Within ML-r2SCAN meta-GGA, Sc<sub>7</sub>ZrSiO<sub>3</sub> (space group #99) is found to have a predicted band gap E<sub>g</sub> of 0.00 eV.